Estimates for ideal, clean interfaces

Hf(10-10)/ScAlN<sub>2</sub>(010) [wurtzite (10-10)] interface by estimated r2SCAN+rVV10 (remark: this method failed a lab check: work of separation) -> work per unit area to separate the interface into two free surfaces 3.8 J/m^2
Fm-3m ThGe(100) on Cmcm V2B3(010) by estimated r2SCAN+rVV10 -> work per unit area to separate the interface into two free surfaces 4.1 J/m^2
SrTl(111)/YSi(010) interface by estimated r2SCAN+rVV10 -> work per unit area to separate the interface into two free surfaces 1.35 J/m^2
Bi<sub>2</sub>Ru<sub>2</sub>O<sub>7</sub>(111)/LuIr<sub>2</sub>(100) interface by estimated r2SCAN+rVV10 -> work per unit area to separate the interface into two free surfaces 3.11 J/m^2
P63/mcm Hf5Ge3(0001) on Im-3m Nb(100) by estimated r2SCAN+rVV10 -> work per unit area to separate the interface into two free surfaces 3.78 J/m^2
AuSn(10-10)/LaS(100) interface by estimated r2SCAN+rVV10 -> work per unit area to separate the interface into two free surfaces 1.36 J/m^2
TaNi<sub>3</sub>(001)/ScNi<sub>2</sub>(110) interface by estimated r2SCAN+rVV10 -> work per unit area to separate the interface into two free surfaces 4.37 J/m^2
TaB<sub>2</sub>(0001)/Ti<sub>2</sub>AlN(0001) interface by estimated r2SCAN+rVV10 -> work per unit area to separate the interface into two free surfaces 7.53 J/m^2
HoS(100)/PrHg(111) interface by estimated r2SCAN+rVV10 -> work per unit area to separate the interface into two free surfaces 1.25 J/m^2
ZrTe<sub>3</sub>(001)/ZrOS(110) interface by estimated r2SCAN+rVV10 (remark: this method failed a lab check: work of separation) -> work per unit area to separate the interface into two free surfaces 0.42 J/m^2
Pb(001) coating on orthorhombic perovskite-structured SrSnO<sub>3</sub>(001) by estimated r2SCAN+rVV10 (remark: this method failed a lab check: a work of adhesion's change between two substrates) -> reversible work per unit area to separate the interface into two free surfaces 0.81 J/m^2
MgAg(100)/AcCl<sub>3</sub>(10-10) interface by estimated r2SCAN+rVV10 (remark: this method failed a lab check: work of separation) -> work per unit area to separate the interface into two free surfaces 0.28 J/m^2
TiRe(110)/TiN(100) interface by estimated r2SCAN+rVV10 -> work per unit area to separate the interface into two free surfaces 3.05 J/m^2
Os(10-10)/Ge<sub>2</sub>Sb<sub>2</sub>Te<sub>5</sub>(0001) interface by estimated r2SCAN+rVV10 (remark: this method failed a lab check: work of separation) -> work per unit area to separate the interface into two free surfaces 1.79 J/m^2
Pt(111) coating on rutile-structured OsO<sub>2</sub>(101) by estimated r2SCAN+rVV10 (remark: this method has passed no lab check, and failed one on pairs that react) -> reversible work per unit area to separate the interface into two free surfaces 2.15 J/m^2
SrAg<sub>5</sub>(10-10)/Hf(0001) interface by estimated r2SCAN+rVV10 -> work per unit area to separate the interface into two free surfaces 2.63 J/m^2